Neural-network predictions for materials that may not exist:

[ML-GGA-PBEsol] Y3Ga2Sn3Pt7 (Pm, no. 6): D(EF) = 0.414 per eV per atom